Estimates, from a fitted model

For each compound: ML-estimated energy gap [eV]; ML-estimated heat of formation [eV/atom]; ML-estimated Young's modulus [GPa]; ML-estimated melting temperature [kelvin]; ML-estimated hardness [GPa]
Sr4Ru2Se6O21, 2.23, -1.71, 59, 1100, 3.33
SmFeS3, 0.74, -1.48, 96, 1500, 3.34
K0.95Cs0.05CN, 6.35, -0.34, 14.2, 530, 0.81
RbTl0.98Cs0.02ZrTe3, 0.72, -0.95, 31.0, 1100, 1.18
Zn6Te5F2, 1.71, -0.94, 47.1, 1100, 1.96
Ca7H12F2, 3.82, -1.13, 85, 1300, 3.17
NaSrTeF, 3.59, -2.47, 51, 1300, 1.49
Na3AuO3, 2.35, -1.25, 60, 990, 2.57
In2GdClO4, 3.34, -2.44, 110, 1900, 4.16
Li2CoSi1.5Ge1.5Se8, 1.87, -0.66, 40.1, 940, 2.66
Rb5P6LiSe27, 2.16, -0.49, 18.8, 680, 0.92
Al0.31In0.69As, 1.10, -0.38, 80, 1300, 4.37
Sn0.98Co0.02O2, 3.74, -1.98, 259, 2100, 12.0
Y2TeO2, 2.18, -3.28, 108, 2300, 5.3
Rb2ZrCl3.8N0.2Br2, 3.29, -2.06, 21.1, 900, 0.96
ScSbPb2O6, 2.80, -2.06, 168, 1700, 5.7
Gd2Cr2Fe4Ru2O17, 0.77, -2.09, 183, 1600, 9.4
KYSe2, 3.27, -2.02, 62, 1700, 1.65
BaNa2SiS4, 4.24, -1.60, 43.2, 1300, 2.02
Ga8PAs7, 1.54, -0.43, 114, 1400, 6.9
AgLuP2S6, 2.55, -0.82, 44.7, 1100, 2.09
Cs0.02Ni0.98O, 3.77, -1.26, 222, 2200, 6.0
Co0.06Fe0.94AgSe2, 0.33, -0.29, 36.6, 1000, 1.05
K5SiAs2.97P0.03, 1.33, -0.58, 23.6, 1000, 1.57
Cs0.1YTl0.9Se2, 1.59, -1.57, 59, 1500, 1.66
Sb2Te2Se0.98S0.02, 0.33, -0.15, 49.1, 880, 0.77
BaTa2As2O10.67Cl0.33, 3.84, -2.48, 106, 1600, 5.7
lithium scandium tungstate (LiScW2O8), 4.18, -2.66, 124, 1500, 5.9
AuSeI5.6F1.4, 1.19, -0.31, 17.5, 450, 0.86
CsMn0.12Fe1.88Sb2 (I4/mmm), 0.28, -0.23, 48.2, 1200, 2.64
HfS1.9Te0.1, 1.47, -1.73, 63, 1700, 2.32
Ca0.9Sr0.1Se, 3.92, -2.31, 82, 2200, 2.12